The numbers that follow are not calculations or measurements: all are machine-learned estimates of what the specified method would give. Some random noise has been added.

Going by ML-predicted r2SCAN+rVV10, the relaxed interfacial work of separation for the NiAl(110)-on-N-terminated Ta<sub>2</sub>N(-12-11) (ε-Fe2N type) interface carrying phosphorus at a dose of 1.2e15 cm^-2 (remark: this method has passed no lab check, and failed one on pairs that react) should be 2.1 J/m².
With exchange and correlation described by ML-predicted HSE, the complex binding energy for neutral pair from neutral constituents (energy released on pairing) for tantalum at the boron position next to sulfur at the arsenic position (Ta_B–S_As) in cubic BAs (F-43m) is 1.63 eV.
Here the separation energy per unit area (after relaxation, impurity kept on the side that minimizes the energy) for the Cu(111)/Al<sub>2</sub>O<sub>3</sub>(11-20) (corundum structure) junction incorporating 1/2 ML of boron (remark: this method failed a lab check: a work of adhesion's change between two substrates) is given by ML-predicted r2SCAN+rVV10 as 1.40 J/m².
Property: work of separation (relaxed, with the impurity staying on whichever surface gives the lower energy); system: the W(110)-on-WSi<sub>2</sub>(101) (molybdenum disilicide type) interface carrying 1.4e15 atoms/cm² of manganese (remark: this method has passed no lab check, and failed one on pairs that react); ML-predicted r2SCAN+rVV10 value: about 5.47 J/m².
Q: What is the ML-predicted r²SCAN film-substrate work of separation (including relaxation, with the impurity remaining on the surface where it is more stable) for LaAlO<sub>3</sub>(11-20) (rhombohedral perovskite type) coated with Na(110), with a sheet density of 1.4e15 chlorine atoms per cm² at the boundary (remark: not checked against measurements)? A: 0.82 J/m².
In the ML-predicted HSE description of the nitrogen interstitial attached to a vacancy decorated with three Se on adjacent substitutional sites in diamond-cubic germanium (Fd3̄m), the trapping energy (energy released when the neutral cluster binds one more neutral interstitial) is 1.18 eV.
ML-predicted r2SCAN+rVV10 work of separation (relaxed, with the impurity staying on whichever surface gives the lower energy) for CoSi(001) (FeSi type) covered first with phosphorus impurities at 6.3e14 cm⁻² and then with Rh(111) (remark: this method has passed no lab check, and failed one on pairs that react): 2.3 J/m².
For Ta(110) on NaCl(001) (rock salt type) with 10.3 atoms/nm² of sulfur where the two meet (remark: this method failed a lab check: a work of adhesion's change between two substrates), ML-predicted r2SCAN+rVV10 gives the interfacial work of separation (both surfaces relaxed, impurity retained by the one that binds it more strongly) as 0.4 J/m².
The ML-predicted HSE prediction for the binding energy (isolated defects minus complex) for neutral defects of a Sn$_{Si}$-Ru$_{i}$ pair in silicon is about 0.09 eV.
Q: What is the ML-predicted HSE complex binding energy for neutral defects (positive if bound) for P on N's site next to vanadium on N's site in Si2N2O (Cmc21)? A: about 1.14 eV.
